Surrogate-model predictions

Crystal  Method  Remark  Result
Mg(0001)/N-terminated MoN(11−20) interface  estimated r²SCAN+rVV10  this method has passed no lab check, and failed one on pairs that react  reversible work per unit area to separate the interface into two free surfaces 1.84 J/m²
β′-TaRu(110)/hexagonal Pd2Si(11-21) interface  estimated r²SCAN+rVV10  -  work per unit area to separate the interface into two free surfaces 4.05 J/m²
α-Ti3SiC2(10-12)/cubic LaMg(100) interface  estimated r²SCAN+rVV10  -  work per unit area to separate the interface into two free surfaces 2.51 J/m²
rutile RuO2(101)/hexagonal FeSn(0001) interface  estimated r²SCAN+rVV10  -  work per unit area to separate the interface into two free surfaces 3.48 J/m²
hexagonal C(0001)/AlB2-type ThNi2(10-10) interface  estimated r²SCAN+rVV10  -  work per unit area to separate the interface into two free surfaces 1.08 J/m²
cubic TiRu(100)/rhombohedral RbErO2(10-14) interface  estimated r²SCAN+rVV10  this method failed a lab check: work of separation  work per unit area to separate the interface into two free surfaces 1.65 J/m²
fcc Pd(100)/orthorhombic PtSi(101) interface  estimated r²SCAN+rVV10  -  work per unit area to separate the interface into two free surfaces 3.65 J/m²
hexagonal Mo2GaC(0001)/orthorhombic YF3(010) interface  estimated r²SCAN+rVV10  this method failed a lab check: work of separation  work per unit area to separate the interface into two free surfaces 0.63 J/m²
CsCl-type NdHg(100)/cubic TbHg(110) interface  estimated r²SCAN+rVV10  -  work per unit area to separate the interface into two free surfaces 2.3 J/m²
Al(111) on CoSi(110) (FeSi structure)  estimated r²SCAN+rVV10  this method has passed no lab check, and failed one on pairs that react  reversible work per unit area to separate the interface into two free surfaces 2.3 J/m²
Fm-3m Cu(111) on P63/mmc Os(10-11)  estimated r²SCAN+rVV10  -  work per unit area to separate the interface into two free surfaces 4.54 J/m²
tetragonal NbPd3(101)/orthorhombic Sr2SnS4(100) interface  estimated r²SCAN+rVV10  this method failed a lab check: work of separation  work per unit area to separate the interface into two free surfaces 1.6 J/m²
Fm-3m Pt(111) on Fd-3m HfMo2(110)  estimated r²SCAN+rVV10  -  work per unit area to separate the interface into two free surfaces 6.13 J/m²
cubic FeNi3(100)/cubic Cs2PtCl6(100) interface  estimated r²SCAN+rVV10  this method failed a lab check: work of separation  work per unit area to separate the interface into two free surfaces 0.43 J/m²
trigonal ZrTe2(0001)/cubic ZnSe(111)B interface  estimated r²SCAN+rVV10  this method failed a lab check: work of separation  work per unit area to separate the interface into two free surfaces 0.41 J/m²
body-centered tetragonal In(001)/monoclinic CoGe(110) interface  estimated r²SCAN+rVV10  -  work per unit area to separate the interface into two free surfaces 2.39 J/m²